Machine-learning estimates, not calculations

anatase (TiO<sub>2</sub>), Al–Sr complex (Al<sub>Ti</sub>–Sr<sub>Ti</sub>) by surrogate HSE06 → pair binding energy (Al<sub>Ti</sub><sup>1-</sup> + Sr<sub>Ti</sub><sup>1+</sup> -> (Al<sub>Ti</sub>-Sr<sub>Ti</sub>)<sup>0</sup>, isolated defects minus complex) 0.87 eV
α-Al<sub>2</sub>O<sub>3</sub>, Be–vacancy complex (Be<sub>Al</sub>–V<sub>O</sub>) by ML-HSE06 → pair binding energy (neutral defects, isolated defects minus complex) 3.97 eV
monoclinic HfO2 in P21/c, La on Hf's site next to a vacancy of Hf by ML-predicted HSE06 → pair binding energy (neutral defects, isolated defects minus complex) 1.35 eV
A-type La<sub>2</sub>O<sub>3</sub>, C–Ta complex (C<sub>O</sub>–Ta<sub>La</sub>) by ML-estimated HSE06 → pair binding energy (neutral defects, isolated defects minus complex) 4.09 eV
CuAu-I ordered InGaAs<sub>2</sub>, Mo–Si complex (Mo<sub>Ga</sub>–Si<sub>Ga</sub>), ordered alloy structure by ML-estimated HSE06 → pair binding energy (Mo<sub>Ga</sub><sup>1+</sup> + Si<sub>Ga</sub><sup>1+</sup> -> (Mo<sub>Ga</sub>-Si<sub>Ga</sub>)<sup>2+</sup>, isolated defects minus complex) -0.27 eV
2H-MoS2 in P63/mmc, vacancy of S next to interstitial Be by estimated HSE06 → pair binding energy (V<sub>S</sub><sup>1-</sup> + Be<sub>i</sub><sup>1+</sup> -> (V<sub>S</sub>-Be<sub>i</sub>)<sup>0</sup>, isolated defects minus complex) 2.46 eV
wurtzite AlN in P6<sub>3</sub>mc, no. 186, Ge–Te complex (Ge<sub>Al</sub>–Te<sub>N</sub>) by estimated HSE06 → pair binding energy (Fermi level in the middle of the gap, isolated defects minus complex) -0.41 eV
monoclinic ZrO<sub>2</sub> in P2<sub>1</sub>/c, no. 14, Sb–Li complex (Sb<sub>Zr</sub>–Li<sub>i</sub>) by estimated HSE06 → pair binding energy (Fermi level in the middle of the gap, isolated defects minus complex) -0.02 eV
sphalerite ZnSe, C–Co complex (C<sub>Zn</sub>–Co<sub>i</sub>) by ML-estimated HSE06 → pair binding energy (Fermi level at the conduction band minimum, isolated defects minus complex) 1.95 eV
zinc-blende SiGe, pair made of a Ge vacancy and a vanadium interstitial defect, ordered alloy structure by ML-estimated HSE06 → pair binding energy (neutral defects, isolated defects minus complex) 2.95 eV
α-quartz SiO2 in P3221, Be on Si's site next to Zn on Si's site by ML-HSE06 → pair binding energy (Be<sub>Si</sub><sup>1-</sup> + Zn<sub>Si</sub><sup>2-</sup> -> (Be<sub>Si</sub>-Zn<sub>Si</sub>)<sup>3-</sup>, isolated defects minus complex) -0.96 eV
h-BN, Cl–Nb complex (Cl<sub>N</sub>–Nb<sub>B</sub>) by surrogate HSE06 → pair binding energy (Cl<sub>N</sub><sup>2+</sup> + Nb<sub>B</sub><sup>2+</sup> -> (Cl<sub>N</sub>-Nb<sub>B</sub>)<sup>4+</sup>, isolated defects minus complex) -1.78 eV
HfZrO<sub>4</sub> in Pc, no. 7, Ag–Y complex (Ag<sub>Zr</sub>–Y<sub>Hf</sub>), ordered alloy structure by ML-predicted HSE06 → pair binding energy (Fermi level in the middle of the gap, isolated defects minus complex) -0.3 eV
diamond cubic Si in Fd-3m, no. 227, Bi–Na complex (Bi<sub>Si</sub>–Na<sub>i</sub>) by ML-predicted HSE06 → pair binding energy (Fermi level at the conduction band minimum, isolated defects minus complex) 0.18 eV
beta-Ga2O3 in C2/m, Al on Ga's site next to Cd on Ga's site by surrogate HSE06 → pair binding energy (Fermi level at the conduction band minimum, isolated defects minus complex) 0.05 eV
wurtzite GaN in P63mc, W on Ga's site next to interstitial O by ML-predicted HSE06 → pair binding energy (W<sub>Ga</sub><sup>0</sup> + O<sub>i</sub><sup>0</sup> -> (W<sub>Ga</sub>-O<sub>i</sub>)<sup>0</sup>, isolated defects minus complex) 2.24 eV